Estimates for ideal, clean interfaces

At the estimated r2SCAN+rVV10 level, a film of ScNi$_{2}$ (111) (Fd$\bar{3}$m) on Ni$_{3}$Ge (111) (Pm$\bar{3}$m) shows an interface separation energy of 4.15 J/m2. According to estimated r2SCAN+rVV10, a film of MoB (001) (I4$_{1}$/amd) on NiSi (111) (Pnma) has an interface separation energy of 3.58 J/m2. According to estimated r2SCAN+rVV10, a film of Zr (0001) (P6$_{3}$/mmc) on Hf$_{2}$Ge (211) (I4/mcm) has an interface separation energy of 3.64 J/m2. According to estimated r2SCAN+rVV10, a film of PdCu$_{3}$ (100) (Pm$\bar{3}$m) on ZnIn$_{2}$Se$_{4}$ (001) (I$\bar{4}$) (remark: this method failed a lab check: work of separation) has an interface separation energy of 1.58 J/m2.